Surrogate-model predictions

surrogate HSE06 hybrid DFT predicts that oxygen-site nitrogen paired with a vanadium interstitial in low quartz (SiO2) has a complex binding energy for (N_O-vanadium_i)^{••} from N_O^{×} + vanadium_i^{••} (positive means attraction) of 1.2 eV.

ML-HSE06 hybrid DFT predicts that carbon-site chlorine paired with a manganese interstitial in 3C-SiC in F-43m, no. 216 (remark: shallow levels aren't counted) has a (+/0) level relative to the valence band maximum of 2.05 eV.

ML-HSE06 hybrid DFT predicts that aluminum-site lithium paired with the aluminum vacancy in corundum (Al2O3) has a complex binding energy for (Li_Al-V_Al)′′′ from Li_Al′′ + V_Al′ (positive means attraction) of 0.02 eV.

estimated HSE06 hybrid DFT predicts that gallium-site lanthanum paired with gallium-site lutetium in zinc-blende GaAs in F-43m, no. 216 has a complex binding energy for E_F at the CBM (positive means attraction) of -0.04 eV.

ML-estimated HSE06 hybrid DFT gives C on Hf's site next to interstitial Mn in HfO2 in Pca21 a complex binding energy for (C_Hf-Mn_i)′′′′′ from C_Hf′′′′ + Mn_i′ (positive means attraction) of 1.86 eV.

estimated HSE06 hybrid DFT gives gallium-site boron paired with gallium-site titanium in wurtzite GaN a complex binding energy for E_F at midgap (positive means attraction) of 0.09 eV.

ML-HSE06 hybrid DFT predicts that a chlorine interstitial paired with a sodium interstitial in C in Fd-3m, no. 227 (remark: shallow levels aren't counted) has a (+/0) level relative to the valence band maximum of 3.25 eV.

surrogate HSE06 hybrid DFT gives Si on O's site next to interstitial Mn in β-Ga2O3 in C2/m a complex binding energy for (Si_O-Mn_i)^{••••} from Si_O^{••} + Mn_i^{••} (positive means attraction) of -0.54 eV.

ML-estimated HSE06 hybrid DFT predicts that selenium-site oxygen paired with a carbon interstitial in 2H-WSe2 has a complex binding energy for (O_Se-C_i)^{•} from O_Se^{×} + C_i^{•} (positive means attraction) of 0.55 eV.

ML-estimated HSE06 hybrid DFT predicts that Al on Zr's site next to Li on Zr's site in monoclinic ZrO2 in P21/c has a complex binding energy for (Al_Zr-Li_Zr)′′′′ from Al_Zr′ + Li_Zr′′′ (positive means attraction) of -0.09 eV.

ML-predicted HSE06 hybrid DFT gives Ge on Si's site next to a vacancy of Si in diamond cubic Si in Fd-3m (remark: shallow levels aren't counted) a (+/0) level relative to the valence band maximum of 0.21 eV.

ML-estimated HSE06 hybrid DFT gives zinc-site aluminum paired with zinc-site iron in B4 ZnO a complex binding energy for (Al_Zn-Fe_Zn)^{••} from Al_Zn^{•} + Fe_Zn^{•} (positive means attraction) of -0.45 eV.